YSn₃ on Cd₂SeTe(110) | ML-r2SCAN | interface energy: -0.27 J m-2
Ir2Si on InAlAs2(110) | ML-r2SCAN | interface energy: 0.89 J m-2
Hf2Au on CdTe(110) | ML-r2SCAN | interface energy: 0.56 J m-2
TiH₂ on GaN(0001) | ML-r2SCAN | interface energy: -0.73 J m-2